# Neural-network predictions for materials that may not exist (not calculations)

[ML-r2SCAN] Al3 Ge1 Hf1 N3(100) surface (Pm): surface energy = 1.42 J/m2
[ML-r2SCAN+rVV10] FrCdBiCl6 (Fm-3m): energy of formation = -1.55 eV/atom
[ML-RPBE] osmium monoboride(210) surface (Pnma): adsorption energy of H by RPBE = -0.34 eV
[ML-r2SCAN+rVV10] Zn5Ge3 (P63/mcm), (11-22) surface: work function = 4.45 eV